Machine-learning estimates (not first-principles results)

- Ca7Ti4ZnSe8O8 (P4nc): ML-DFT-r2SCAN static ε_r 41.1
- Ag2AlBiO4 (I-4): ML-DFT-r2SCAN static ε_r 17.2
- Rb2CdSiTe4 (I-42m): ML-r²SCAN and r²SCAN+rVV10 static ε_r 8.7
- ReO2Br3 (P21/c): ML-r²SCAN and r²SCAN+rVV10 static ε_r 6.07
- C24H26N4O14Zn (P-1): ML-r²SCAN and r²SCAN+rVV10 static ε_r 4.78
- La4In2O9 (P21/c): ML-r²SCAN+U, with HSE06's ε∞ static ε_r 19.5
- RbNa2CrH6 (Pnnm): ML-DFT-r2SCAN static ε_r 7.5
- Rb3Tl3PtO8 (R-3m): ML-DFT-r2SCAN static ε_r 11.9
- vanadium tin molybdenum oxide (V12Sn5Mo8O45) (P4/n): ML-r²SCAN+U, with HSE06's ε∞ static ε_r 26.3
- Li2Mg2Si4O11 (P-1): ML-DFT-r2SCAN static ε_r 7.6
- SrTa2Si4O14 (P-1): ML-DFT-r2SCAN static ε_r 12.0
- Ca3TeO6 (calcium orthotellurate) (R-3): ML-DFT-r2SCAN static ε_r 9.0
- zirconium tin oxide (ZrSn3O8) (P2): ML-DFT-r2SCAN static ε_r 14.1
- tin neptunium oxide (SnNp2O6) (R3m): ML-DFT-r2SCAN static ε_r 22.1
- rubidium neptunium fluoride (Rb3NpF8) (I4/mmm): ML-DFT-r2SCAN static ε_r 6.39
- calcium gallium oxide (CaGaO2) (R-3m): ML-r²SCANh static ε_r 20.7
- Ca2OCl2 (Ibam): ML-r²SCAN, with HSE06's ε∞ static ε_r 9.7
- Sr3Fe3(PO4)4 (P1): ML-r²SCAN+U and HSE06 static ε_r 10.3
- In4SnSe4 (Cc): ML-r²SCAN and r²SCAN+rVV10 static ε_r 19.5
- MoAsO4 (Cc): ML-r²SCAN+U and HSE06 static ε_r 12.6
- CaPt4P6 (R-3): ML-DFT-r2SCAN static ε_r 24.6
- ordered Zr0.5Ti0.5Sn1.5Ge1.5O8 (P3m1): ML-DFT-r2SCAN static ε_r 17.9
- ordered CuGa0.5Al0.5Se2 (P1): ML-r²SCAN and r²SCAN+rVV10 static ε_r 10.1
- barium calcium antimonide (BaCa2Sb2) (P-3m1): ML-r²SCAN and r²SCAN+rVV10 static ε_r 12.5
- CaPd(BO3)2 (R-3): ML-DFT-r2SCAN static ε_r 9.7
- Ba3P4O13 (barium tetraphosphate) (P-1): ML-DFT-r2SCAN static ε_r 9.0
- AcCu2O4 (I41/a): ML-r²SCAN and HSE06 static ε_r 12.6
- BaYb2I6 (P-31m): ML-r²SCAN and r²SCAN+rVV10 static ε_r 6.9
- Na5NI2 (Immm): ML-DFT-r2SCAN static ε_r 8.4
- aluminum indium tungsten nitride (Al2In3WN7) (P1): ML-DFT-r2SCAN static ε_r 12.1
- gadolinium lutetium oxide (Gd3LuO6) (Cmc21): ML-r²SCAN, with HSE06's ε∞ static ε_r 16.0
- CdGeP2 (cadmium germanium phosphide) (I-42d): ML-HSEsol static ε_r 12.2